Properties predicted by machine learning for materials that may not exist (not simulated directly).

amorphous TaGaO4 on 4H-SiC | ML-r²SCAN with hybrid band edges (remark: a learned potential made the glass; this method failed a lab check) | conduction-band offset ΔEc (TaGaO₄ minus 4H-SiC) 0.44 eV
PdIr5Cu4 (P63mc) | ML-r²SCAN | shear elastic modulus 104 GPa
amorphous In–Ge (18 at.% In and 82 at.% Ge) | ML-r²SCAN+rVV10 (remark: a learned potential made the glass) | formation energy E_f 0.14 eV atom⁻¹
amorphous Ag–As–Se (15 at.% Ag, 37 at.% As and 48 at.% Se) | ML-r²SCAN (remark: a learned potential made the glass) | εs 18.2
Cr₂Te₂O₅ (P2₁/c, #14), Te–Cr exchange defect, charge: 0 | ML-r²SCAN+rVV10 | formation energy of a close antisite pair 3.14 eV
HgCu₃Se₄ (P3m1, #156) | ML-r²SCAN+rVV10 | ΔHf -0.16 eV atom⁻¹
Cr (110) bonded to Sc₂Si₂O₇ (111) | ML-r²SCAN+rVV10 (remark: this method failed a lab check) | work of separation 1.67 J/m^2
Ce(AsSe₄)F (Pnma, #62) | ML-r²SCAN (remark: without LO-TO splitting) | top zone-centre optical mode 372 cm-1
Al₀.₁₂₅Ga₀.₈₇₅As₀.₈₇₅P₀.₁₂₅/Al₀.₉₃₇₅Ga₀.₀₆₂₅As₀.₅Sb₀.₅ heterojunction, pseudomorphic on GaAs₀.₀₆₂₅Sb₀.₉₃₇₅(001) | ML-HSE06 + spin-orbit coupling (remark: this method failed a lab check) | valence band lineup (Al₀.₁₂₅Ga₀.₈₇₅As₀.₈₇₅P₀.₁₂₅ measured from Al₀.₉₃₇₅Ga₀.₀₆₂₅As₀.₅Sb₀.₅) 0.23 eV
LiIn₂PSe₂ (I4̄m2, #119), iodine replacing selenium (I_Se) | ML-r²SCAN+rVV10 with HSE06 band edges (remark: further charges may be stable) | acceptor ionization energy (0/-) 1.97 eV
amorphous Pb8S67Se25 | ML-r²SCAN (remark: a learned potential made the glass) | εs 7.8
ZrS (P63/mmc), (20-21) surface | ML-GGA-PBEsol | work function φ 3.57 eV
β-AlIn0.25Ga0.75O3/β-Al0.25In0.25Ga1.5O3 on β-Al0.75In0.5Ga0.75O3(001) | an ML model of a dielectric-dependent hybrid + spin-orbit coupling (remark: this method failed a lab check) | conduction band lineup (β-Al₀.₂₅In₀.₂₅Ga₁.₅O₃ measured from β-AlIn₀.₂₅Ga₀.₇₅O₃) -0.50 eV
BiSc₀.₅In₀.₅O₃/Ca₀.₅Pb₀.₅Hf₀.₇₅Ti₀.₂₅O₃ heterojunction, pseudomorphic on GdScO₃(001) | an ML model of a dielectric-dependent hybrid + spin-orbit coupling (remark: this method failed a lab check) | conduction band lineup (Ca₀.₅Pb₀.₅Hf₀.₇₅Ti₀.₂₅O₃ measured from BiSc₀.₅In₀.₅O₃) -0.01 eV
Pt (111) bonded to TiO2-terminated BaTiO₃ (001) | ML-r²SCAN+rVV10 with HSE06 band edges | n-type Schottky barrier height 0.54 eV
Ti10MnGa10Pt3 (C2/m) | ML-r²SCAN | plasma frequency 2.02 eV
Hf₂Zr₃Bi₅SbSe₄(130) slab (I4/m, #87) | ML-r²SCAN+rVV10 | work function φ 4.23 eV
amorphous TeAlSiHfOx (Te:Al:Si:Hf = 61:14:13:12) | ML-r²SCAN (remark: a learned potential made the glass) | εs 14.2
NaTaO₃/SrSnO₃ heterojunction, pseudomorphic on LSAT(001) | an ML model of a dielectric-dependent hybrid + spin-orbit coupling (remark: this method failed a lab check) | valence band lineup (NaTaO₃ measured from SrSnO₃) 0.29 eV
Sr₀.₅Pb₀.₅Zr₀.₅Hf₀.₅O₃/Ba₀.₅Ca₀.₅Sn₀.₇₅Ge₀.₂₅O₃ heterojunction, pseudomorphic on SrTiO₃(001) | an ML model of a dielectric-dependent hybrid + spin-orbit coupling (remark: this method failed a lab check) | conduction band lineup (Ba₀.₅Ca₀.₅Sn₀.₇₅Ge₀.₂₅O₃ measured from Sr₀.₅Pb₀.₅Zr₀.₅Hf₀.₅O₃) -1.69 eV
MoAl₃₁Sb₈Ge₂₄ (Cm, #8) | ML-r²SCAN+rVV10 | estimated bandgap 0.21 eV
Gd₆Mn₄Si₉Ge₅ (Pc, #7) | ML-r²SCAN | average linear thermal expansion coefficient at 300 K 12.2 ppm/°C
ZnP₄ (zinc tetraphosphide) (P2₁/c, #14), (100) facet | an ML model of the study of adsorption in HSE06 (starting from r²SCAN+rVV10's structures) | adsorption energy E_ads of CO calculated with the HSE06 hybrid functional -0.34 eV
Y₃Al₂N₂ (I4/mmm, #139) | ML-r²SCAN | ΔHf -1.24 eV atom⁻¹
amorphous SiO₂/HfO₂ with a mixed-oxide dipole layer (50% P, 50% Y) | ML-r²SCAN (remark: a learned potential made the glass; this method failed a lab check; the HfO2 is largely crystalline) | ΔVth -0.332 V
Au(111) on NiSi(111) (MnP structure) | ML-r²SCAN+rVV10 (remark: this method failed a lab check) | work of separation 2.46 J/m^2
BaAs2 (P21/c), neutral As vacancy, As-rich | ML-r²SCAN | ΔEf 1.16 eV
Ca₂Cu₂Sn(132) slab (Cmmm, #65) | an ML model of the study of adsorption in HSE06 (starting from r²SCAN+rVV10's structures) | O adsorption energy (HSE06) -1.22 eV
Pd6AuSn (C2/m) | ML-r²SCAN | ΔHf -0.28 eV atom⁻¹
Sc₃Rh₂Al (P4/mmm, #123) | ML-r²SCAN | shear elastic modulus 52 GPa
Nb (110)–ML PtTe₂ interface | ML-r²SCAN+rVV10 | ideal work of separation (unrelaxed) 2.02 J/m^2
amorphous BMgGeInOx (B:Mg:Ge:In = 65:16:15:4) | ML-r²SCAN (remark: a learned potential made the glass) | εs 5.49